Estimated by a model fitted to DFT

We ran ML-r2SCAN+rVV10 on D019 Ti3Al (0001) grown on monoclinic HfZrO4 (102) [ferroelectric hafnia (210)] (remark: this method failed a lab check: work of separation) and found that its work per unit area to separate the interface into two free surfaces is 2.21 J/m^2.
When a Ba (110) coating on LaAlO3 (11−20) is calculated with ML-r2SCAN+rVV10 (remark: this method failed a lab check: a work of adhesion's change between two substrates), the reversible work per unit area to separate the interface into two free surfaces is 0.93 J/m^2.
When Im-3m Fe(110) on Fd-3m ScNi2(111) is calculated with ML-r2SCAN+rVV10, the work per unit area to separate the interface into two free surfaces is 4.31 J/m^2.
When hexagonal NdGa2 (10-12) grown on cubic Ca (110) is calculated with ML-r2SCAN+rVV10, the work per unit area to separate the interface into two free surfaces is 1.76 J/m^2.
When cubic YbHg (100) grown on normal spinel MgIn2S4 (100) is calculated with ML-r2SCAN+rVV10 (remark: this method failed a lab check: work of separation), the work per unit area to separate the interface into two free surfaces is 2.59 J/m^2.
When P63/mmc Nb2GaC(0001) on P4/mmm NbIr(101) is calculated with ML-r2SCAN+rVV10, the work per unit area to separate the interface into two free surfaces is 4.96 J/m^2.
We ran ML-r2SCAN+rVV10 on orthorhombic Cu2SnTe3 (010) grown on tetragonal BaSe3 (100) (remark: this method failed a lab check: work of separation) and found that its work per unit area to separate the interface into two free surfaces is 0.34 J/m^2.
We ran ML-r2SCAN+rVV10 on hexagonal Re (10-10) grown on orthorhombic Y3Ge5 (010) and found that its work per unit area to separate the interface into two free surfaces is 3.31 J/m^2.
We ran ML-r2SCAN+rVV10 on P213 RhSi(111) on P63/mmc CuScO2(10-10) (remark: this method failed a lab check: work of separation) and found that its work per unit area to separate the interface into two free surfaces is 1.31 J/m^2.
We ran ML-r2SCAN+rVV10 on B2 TbZn (111) grown on cubic ScAl3 (111) and found that its work per unit area to separate the interface into two free surfaces is 2.28 J/m^2.
When Fm-3m SnTe(111) on P63/mmc MoSe2(0001) is calculated with ML-r2SCAN+rVV10, the work per unit area to separate the interface into two free surfaces is 0.29 J/m^2.
We ran ML-r2SCAN+rVV10 on orthorhombic Zn2SnO4 (010) [spinel (110)] grown on half-Heusler ZrCoBi (110) and found that its work per unit area to separate the interface into two free surfaces is 3.17 J/m^2.
We ran ML-r2SCAN+rVV10 on rhombohedral double perovskite Ba2BiSbO6 (10-14) grown on cubic CoO (100) and found that its work per unit area to separate the interface into two free surfaces is 1 J/m^2.
When P63/mmc Dy(10-10) on R-3m RbErO2(0001) is calculated with ML-r2SCAN+rVV10 (remark: this method failed a lab check: work of separation), the work per unit area to separate the interface into two free surfaces is 0.32 J/m^2.
We ran ML-r2SCAN+rVV10 on Pm-3m TiRe(111) on P-3m1 Co2AlSi2(0001) and found that its work per unit area to separate the interface into two free surfaces is 4.8 J/m^2.
When cubic ZnSe (111)B grown on rhombohedral Cs2O (0001) is calculated with ML-r2SCAN+rVV10, the work per unit area to separate the interface into two free surfaces is 0.45 J/m^2.
We ran ML-r2SCAN+rVV10 on a Ca (001) coating on Sc-terminated ScB2 (11−21) (remark: this method has passed no lab check, and failed one on pairs that react) and found that its reversible work per unit area to separate the interface into two free surfaces is 1.33 J/m^2.
When cubic YPd3 (111) grown on cubic Si (111) is calculated with ML-r2SCAN+rVV10 (remark: this method failed a lab check: work of separation), the work per unit area to separate the interface into two free surfaces is 3.02 J/m^2.
When Cmcm ZrGe2(010) on Fd-3m YNi2(100) is calculated with ML-r2SCAN+rVV10, the work per unit area to separate the interface into two free surfaces is 3.09 J/m^2.
When hexagonal LaCu2 (0001) grown on rhombohedral SnSb2Te4 (0001) is calculated with ML-r2SCAN+rVV10 (remark: this method failed a lab check: work of separation), the work per unit area to separate the interface into two free surfaces is 1.75 J/m^2.
When orthorhombic Y3TaO7 (110) grown on rhombohedral Bi2Te2S (0001) is calculated with ML-r2SCAN+rVV10, the work per unit area to separate the interface into two free surfaces is 0.37 J/m^2.
When rhombohedral Y2C (10-14) grown on anti-ThCr2Si2-type Gd2BiO2 (103) is calculated with ML-r2SCAN+rVV10, the work per unit area to separate the interface into two free surfaces is 1.89 J/m^2.
When orthorhombic HfSi2 (010) grown on tetragonal HfSiS (001) is calculated with ML-r2SCAN+rVV10, the work per unit area to separate the interface into two free surfaces is 2.3 J/m^2.
When R-3m Pt2Te3(0001) on Pm-3n V3Sb(111) is calculated with ML-r2SCAN+rVV10, the work per unit area to separate the interface into two free surfaces is 2.3 J/m^2.